Values estimated by a neural network for real and hypothetical materials (not first-principles results):

formula; method; mass density (ρ) [g/cc]
non-crystalline Te59As27Ge14; an ML model of a learned potential; 5.25
amorphous Si46Mg43Y11 oxide; an ML model of a learned potential; 2.98
non-crystalline Sr0.56Si0.32Ta0.12ON0.33; an ML model of a learned potential; 4.49
amorphous Ga11Ge11Te78; an ML model of a learned potential; 5.41
non-crystalline Si0.88Ti0.12O1.5N0.33; an ML model of a learned potential; 2.48
non-crystalline Ge32Se29Te20Si19; an ML model of a learned potential; 4.29
non-crystalline SrO-SiO2-La2O3 (molar ratio 48.4:44.1:7.5); an ML model of a learned potential; 4.06
non-crystalline SiO2-Sc2O3-TiO2 (molar ratio 80.9:12.4:6.7); an ML model of a learned potential; 2.46